ML estimates for real and hypothetical materials (not calculations)

We ran ML-r²SCAN on BeSiN2 (Immm) and found that its electronic dielectric constant is 4.4.

When Cs<sub>2</sub>CuO<sub>3</sub> (Cmcm, No. 63) is calculated with ML-r2SCANh, the electronic dielectric constant is 3.5.

We ran ML-HSE on BaSc<sub>2</sub>(SeO<sub>3</sub>)<sub>4</sub> (P-1, No. 2) and found that its electronic dielectric constant is 3.2.

We ran ML-HSE on SiAsTe (Pnna, No. 52) and found that its electronic dielectric constant is 9.

We ran ML-r2SCAN and r2SCAN+rVV10 on Na<sub>9</sub>Li<sub>3</sub>Sm<sub>4</sub>Sb<sub>8</sub> (Cmce, No. 64) and found that its electronic dielectric constant is 11.

We ran ML-r2SCAN and r2SCAN+rVV10 on Mg<sub>3</sub>Zn<sub>2</sub>Se<sub>5</sub> (I-4m2, No. 119) and found that its electronic dielectric constant is 5.0.

When C21H14F2OS (P21) is calculated with ML-HSE, the electronic dielectric constant is 3.0.

We ran ML-HSE on AgCeCsS3 (Cmcm, orthorhombic) and found that its electronic dielectric constant is 5.7.

We ran ML-HSE06, on the structure from r2SCAN+U on UO<sub>2</sub>Br<sub>2</sub>·3H<sub>2</sub>O (P2<sub>1</sub>/c, No. 14) and found that its electronic dielectric constant is 3.0.

When InSc<sub>3</sub>(BO<sub>3</sub>)<sub>4</sub> (P2, No. 3) is calculated with ML-r²SCAN, the electronic dielectric constant is 3.6.

When Zn<sub>3</sub>BeAl<sub>8</sub>O<sub>16</sub> (R-3m, No. 166) is calculated with ML-r²SCAN, the high-frequency dielectric constant ε<sub>∞</sub> (r2SCAN) is 3.2.

We ran ML-r²SCAN on C<sub>5</sub>H<sub>6</sub>O<sub>7</sub>U (P2<sub>1</sub>, No. 4) and found that its electronic dielectric constant is 2.8.

We ran ML-HSE06, on the structure from r2SCAN+U on Sc<sub>2</sub>Ti<sub>2</sub>V<sub>4</sub>O<sub>13</sub> (C2, No. 5) and found that its electronic dielectric constant is 5.0.

We ran ML-HSE on Ag<sub>2</sub>Ti<sub>4</sub>O<sub>9</sub> (C2/m, No. 12) and found that its electronic dielectric constant is 4.7.

When Zn2ZrF8 (I222) is calculated with ML-r2SCAN and HSE06, the electronic dielectric constant is 2.3.

When Mg<sub>3</sub>CrN<sub>4</sub> (Pmn2<sub>1</sub>, No. 31) is calculated with ML-r²SCAN, the electronic dielectric constant is 5.6.

We ran ML-r2SCAN+U and HSE06 on Ca2Ti4NiSn6MoO26 (P1) and found that its electronic dielectric constant is 4.6.

We ran ML-r2SCAN and HSE06 on Ca<sub>2</sub>Cu<sub>3</sub>Pd<sub>5</sub>F<sub>30</sub> (P1, No. 1) and found that its electronic dielectric constant is 2.8.

We ran ML-r²SCAN on SrGaTaO<sub>5</sub> (C2/c, No. 15) and found that its electronic dielectric constant is 3.9.

When HgLiO4P (P-42_1m, tetragonal) is calculated with ML-r²SCAN, the electronic dielectric constant is 3.3.

When Mg3SiO5 (P-43m) is calculated with ML-r²SCAN, the high-frequency dielectric constant ε<sub>∞</sub> (r2SCAN) is 2.7.

We ran ML-HSE on Sr2Ca2HgSe5 (P212121) and found that its electronic dielectric constant is 5.9.

We ran ML-r²SCAN on Na<sub>11</sub>AgGa<sub>4</sub>F<sub>24</sub> (R-3, No. 148) and found that its electronic dielectric constant is 2.0.

We ran ML-r²SCAN on SrSb<sub>2</sub>O<sub>4</sub> (P4<sub>2</sub>/mbc, No. 135) and found that its high-frequency dielectric constant ε<sub>∞</sub> (r2SCAN) is 3.9.

We ran ML-HSEsol on Mg<sub>3</sub>PBr<sub>3</sub> (Pm, No. 6) and found that its electronic dielectric constant is 3.7.

We ran ML-HSE on HfTiGeO<sub>6</sub> (P2<sub>1</sub>/c, No. 14) and found that its electronic dielectric constant is 4.5.

We ran ML-HSE on Hf7Ge2S3N10 (Cmc21) and found that its electronic dielectric constant is 7.1.

When NdYSc<sub>2</sub>O<sub>6</sub> (P4<sub>2</sub>mc, No. 105) is calculated with ML-r²SCAN, the electronic dielectric constant is 4.4.

When potassium diselenide (P-62m, No. 189) is calculated with ML-r²SCAN, the electronic dielectric constant is 3.4.

When TiSnF<sub>6</sub> (C2/m, No. 12) is calculated with ML-r2SCAN and HSE06, the electronic dielectric constant is 2.8.

We ran ML-r2SCAN and HSE06 on Li<sub>2</sub>CdCl<sub>4</sub> (Cmc2<sub>1</sub>, No. 36) and found that its electronic dielectric constant is 2.9.

We ran ML-r²SCAN on RbLaHf<sub>2</sub>O<sub>6</sub> (Pmn2<sub>1</sub>, No. 31) and found that its high-frequency dielectric constant ε<sub>∞</sub> (r2SCAN) is 4.3.